# Machine-learning estimates for known or invented materials

At the ML-r2SCAN+rVV10 level, the Ge_Sn + Sn_Ge antisite pair in As4GeNi2Sn [I-4, No. 82] (charge: 0) shows an energy to exchange two nearby atoms of -0.03 eV.
According to ML-r²SCAN, the AuPb2/ZnO (000-1) contact has an interface energy of 0.92 J/m².
According to ML-r²SCAN, NpRu2Si2 [I4/mmm] has a bulk modulus of 153 GPa.
According to ML-r2SCAN with HSE06 band edges, H in an interstitial position in GeP4SnZn2 [I-4, No. 82] (at the chemical potential limit most favorable to the defect) (remark: further charges may be stable) has a formation energy with Fermi level in mid gap of 1.70 eV.